Surrogate-model predictions

| crystal | method | remark | interfacial work of separation [J m-2] |
|---|---|---|---|
| Pm-3m Fe4N(100) on P-1 HfZrO4(001) [baddeleyite (001)] | surrogate r²SCAN+rVV10 | this method failed a lab check: work of separation | 2.26 |
| Ti₃B₄(001) deposited on ScAlN₂(010) [wurtzite (10-10)] | surrogate r²SCAN+rVV10 | this method failed a lab check: work of separation | 1.98 |
| LaH₂(110) deposited on Pt₂Si(100) | surrogate r²SCAN+rVV10 | - | 1.96 |
| TiO(201) deposited on In(101) | surrogate r²SCAN+rVV10 | - | 1.67 |
| trigonal La₂O₃(0001) deposited on BaMg₂As₂(0001) | surrogate r²SCAN+rVV10 | - | 1.02 |
| NiSb(101̄0) deposited on SnSe₂(0001) | surrogate r²SCAN+rVV10 | this method failed a lab check: work of separation | 0.33 |
| Ca(100) deposited on Ni₃Sn₄(201̄) | surrogate r²SCAN+rVV10 | - | 2.1 |
| P-4m2 HgCdTe2(100) [zincblende (110)] on Im-3 IrSb3(110) | surrogate r²SCAN+rVV10 | - | 1 |
| WTe₂(001) deposited on Rb₂Te(111) | surrogate r²SCAN+rVV10 | this method failed a lab check: work of separation | 0.24 |
| Bi₄Se₃(0001) deposited on Zr₃AlN(001) | surrogate r²SCAN+rVV10 | - | 2.4 |
| Nb₃Au(100) deposited on LuN(100) | surrogate r²SCAN+rVV10 | this method failed a lab check: work of separation | 2.21 |
| P6/mmm TiB2(10-12) on Fm-3m AgCl(100) | surrogate r²SCAN+rVV10 | this method failed a lab check: work of separation | 2.37 |